Estimates, from a fitted model

Short answer: ML-estimated lattice parameter a of Li0.53Na0.47InO2 [I41/amd] is 4.555 Å.